Estimated by a model fitted to DFT

Within ML-estimated HSE06, a complex of a Sc atom occupying a Zr site and Sn at a Zr site in monoclinic ZrO2 is found to have a complex binding energy for total charge -3 of -0.22 eV.
Within ML-estimated HSE06, one Li atom in place of a host Si atom directly beside O at a site normally held by N in β-Si3N4 (P63/m) (remark: shallow levels aren't counted) is found to have a 0/-1 level relative to the VBM of 1.35 eV.
A complex of As on the N site and Li in place of one Al atom in wurtzite AlN was studied in estimated HSE06, where its reaction energy gain for As_N(+2) + Li_Al(0) → As_N–Li_Al(+2) equals 4.7 eV.
Within surrogate HSE06, the first-neighbour pair formed by one Ca atom in place of a host In atom and a single H interstitial in bixbyite In2O3 is found to have a binding energy (positive if they attract) (Ca_In(0) + H_i(+1) → Ca_In–H_i(+1)) of 0.46 eV.